Predictions of a model fitted to DFT.

VPt on InP(110) by ML-r²SCAN → interfacial energy γ 0.73 J m⁻²
AlSb (110)/ScRh₃ interface by ML-r²SCAN → interfacial energy γ -0.31 J m⁻²
TiPt8 on c-BN(001) by ML-r²SCAN → interfacial energy γ 3.74 J m⁻²
Ni4B3 on GaP(001) by ML-r²SCAN → interfacial energy γ 1.19 J m⁻²